However they are worded, all statements below give machine-learned estimates of the named method's results, not calculations or measurements. Some random noise has been added.

System: Sb on Si's site next to Sn on Si's site in zinc-blende SiGe (F-43m, an ordered alloy); functional: ML-HSE06; binding energy E_b (energy cost of separating the pair) for neutral defects: 0.5 eV.
The pair binding energy for neutral pair from neutral constituents (> 0 is attractive) that ML-HSE06 assigns to a nearest-neighbor Pd_i–Mo_i pair in Ge (germanium) is 0.85 eV.
Within the ML-HSE06 approximation, the neutral-interstitial binding energy for a single molybdenum interstitial trapped by a single ZnV defect in diamond-cubic germanium takes the value 2.34 eV.
The ML-HSE06 binding energy of the complex (positive means attraction) for neutral pair from neutral constituents for the Sr_Si–Zr_i pair in zincblende Si0.5Ge0.5 (F-43m, No. 216, an ordered alloy) is about 2.50 eV.
Estimated interstitial binding energy (relative to the existing neutral cluster and a distant neutral interstitial, positive if bound) for a single iron interstitial attached to the Se2V cluster in diamond-cubic Ge (Fd-3m) (ML-HSE06): 2.78 eV.
The value we adopt for the ML-HSE06 stepwise interstitial binding energy of a monovacancy with one Ga substituted in its first shell in elemental silicon with fluorine at an interstitial site attached (remark: all defects neutral) is 3.07 eV.
The entry for the Cd-Co pair (Cd_Si–Co_Ge) in zinc-blende SiGe (an ordered alloy) records the ML-HSE06 complex binding energy (positive if bound) for neutral pair from neutral constituents as about 0.3 eV.
Note on a vanadium interstitial defect paired with a N interstitial defect in zincblende Si0.5Ge0.5 (F-43m, alloy in an ordered configuration): association energy (positive means attraction) for neutral pair from neutral constituents with ML-HSE06 is 2.3 eV.
Using ML-HSE06, we find that the association energy for neutral pair from neutral constituents (energy released on pairing) for a nearest-neighbor Au$_{\mathrm{i}}$–Cr$_{\mathrm{i}}$ pair in zinc-blende Si$_{0.5}$Ge$_{0.5}$ (alloy with ordered site occupancy) is 0.9 eV.
The ML-HSE06 result for the E_bind for neutral defects (> 0 is attractive) of Se on Ge's site next to interstitial W in diamond-cubic Ge (Fd-3m) is 1.5 eV.
Question: For a substitutional Zr atom adjacent to a substitutional Cd atom in Si, what is the pairing energy (neutral defects, > 0 is attractive) in ML-HSE06? Answer: 1.2 eV.
With the ML-HSE06 functional, the incremental binding energy (separate cluster and interstitial minus the combined complex, all neutral) for the defect in diamond-cubic germanium (Fd-3m) made by adding an extra nitrogen atom between lattice sites to a vacancy with two Mg on neighbouring lattice sites works out to about 4.18 eV.
With the ML-HSE06 functional, the binding energy (positive if they attract) (between neutral defects) for interstitial Sc complexed with a Sr-on-Si substitution in zinc-blende Si0.5Ge0.5 (ordered alloy phase) works out to 2.55 eV.
Our ML-HSE06 estimate of the total cluster binding energy for a vacancy with four Zn on neighbouring lattice sites in diamond cubic Si (Fd-3m) (remark: all defects neutral) is 7.36 eV.
The sequential binding energy (energy with which the preformed neutral cluster holds one further neutral interstitial) that ML-HSE06 assigns to a vacancy decorated with four As on adjacent substitutional sites in diamond cubic Si (Fd-3m) with the F_i defect attached is about 0.1 eV.
With exchange and correlation described by ML-HSE06, the total binding energy (energy released on assembling the neutral cluster from isolated neutral defects) for a complex of one vacancy and two N and two Sn on adjoining lattice sites in diamond cubic Si (Fd-3m) is 6.4 eV.
For a system consisting of Ag on Ge's site next to Mg on Ge's site in zinc-blende SiGe (F-43m, an ordered alloy), the ML-HSE06 binding energy (positive if they attract) (between neutral defects) is 0.62 eV.
